At the ML-r2SCAN level, MgAl2Re3Ge3 [P-4m2] shows a heat of formation of -0.1 eV atom⁻¹.
At the ML-PBEsol level, orthorhombic ZrGe4TePd6 [F222, No. 22] shows a heat of formation of -0.5 eV atom⁻¹.
According to ML-r2SCAN+rVV10, rhombohedral PbIn2Tl3Na2Cl12 [R3, No. 146] has a heat of formation of -1.4 eV atom⁻¹.
At the ML-r2SCANh level, orthorhombic AlGaMg28Au2O32 [Cmmm, No. 65] shows a heat of formation of -2.8 eV atom⁻¹.
At the ML-r2SCAN+U level, NiCo15O32 [R-3m] shows a heat of formation of -0.9 eV atom⁻¹.
According to ML-r2SCAN+rVV10, Cs5Gd5Zn5Se9O6 [P-1] has a heat of formation of -2.1 eV atom⁻¹.
At the ML-r2SCAN level, orthorhombic PdMnTe [Pmmm, No. 47] shows a heat of formation of -0.4 eV atom⁻¹.
According to ML-r2SCAN+rVV10, orthorhombic SnTb2S5 [Pbam, No. 55] has a heat of formation of -1.7 eV atom⁻¹.
At the ML-r2SCAN+U level, cubic VInF6 [Fm-3m, No. 225] shows a heat of formation of -3.0 eV atom⁻¹.
According to ML-r2SCAN, LaPr3Zr3C [R3m] has a heat of formation of -0.1 eV atom⁻¹.
According to ML-r2SCAN, orthorhombic AlCaGe3 [F222, No. 22] has a heat of formation of -0.2 eV atom⁻¹.
According to ML-r2SCAN, Cd4Te2C6Se3 [P21/c] has a heat of formation of -0.3 eV atom⁻¹.
According to ML-SCAN, monoclinic WNb2La2SrO12 [C2/c, No. 15] has a heat of formation of -3.2 eV atom⁻¹.
At the ML-r2SCAN+rVV10 level, triclinic C13H9ClCu2N4 [P-1, No. 2] shows a heat of formation of 0.0 eV atom⁻¹.
At the ML-r2SCAN level, tetragonal potassium hexafluoroyttrate [I4/m, No. 87] shows a heat of formation of -3.6 eV atom⁻¹.
According to ML-r2SCAN+rVV10, orthorhombic Ga2In4CuRh5 [Pmmn, No. 59] has a heat of formation of -0.5 eV atom⁻¹.
At the ML-r2SCAN level, hexagonal RuCr4Zr5La [P-62m, No. 189] shows a heat of formation of 0.0 eV atom⁻¹.
According to ML-r2SCAN+rVV10, monoclinic Ru8Ga15RhTe8 [C2, No. 5] has a heat of formation of -0.3 eV atom⁻¹.
According to ML-r2SCAN, rhombohedral Cu10Si3Pd3 [R3m, No. 160] has a heat of formation of -0.1 eV atom⁻¹.
According to ML-r2SCAN+rVV10, monoclinic Bi4Pd3Rh2 [P21/m, No. 11] has a heat of formation of -0.2 eV atom⁻¹.
At the ML-r2SCAN level, YRh5B2 [Immm] shows a heat of formation of -0.6 eV atom⁻¹.
At the ML-r2SCAN level, rhombohedral Pd2NiMg4 [R-3m, No. 166] shows a heat of formation of -0.4 eV atom⁻¹.
According to ML-r2SCAN, hexagonal Cd2In [P6/mmm, No. 191] has a heat of formation of 0.0 eV atom⁻¹.
According to ML-r2SCAN+rVV10, RaPa2Te3S3 [P-31m] has a heat of formation of -1.6 eV atom⁻¹.